Estimates, from a fitted model

# ML-estimated melting temperature [kelvin]; ML-estimated formation enthalpy [eV atom⁻¹]; ML-estimated bulk modulus B [gigapascals]; ML-estimated coefficient of linear thermal expansion [ppm/°C]
Pd5Sn3B2F28 659 -2.21 22.7 20
CaO$_3$Se 1238 -2.12 61 18
Li$_3$Se$_3$Sm 1427 -1.71 40.0 19
CsSn2I5 645 -0.82 12.0 36
Br$_6$Cs$_2$Se 899 -1.08 14.1 43
Br$_5$Mg$_2$Rb 788 -1.86 16.3 30
CuMn 1332 -0.02 99 16
H$_4$Li$_4$Pt 917 -0.50 39.5 28
OBr2 321 -0.01 11.0 37
Al$_2$Sr$_5$ 919 -0.13 21.6 23
O$_5$Si$_2$ 1187 -2.80 48.6 10
N$_9$TiZr$_7$ 2794 -1.86 234 7.8
F$_5$Sb 374 -2.26 14.2 26
As$_{0.84}$In$_{0.16}$ 822 -0.05 39.0 11
tetragonal Ga$_9$Ru$_8$Tb$_{26}$ [P4/mbm, tetragonal] 1243 -0.54 70 12
AsPd 993 -0.40 120 14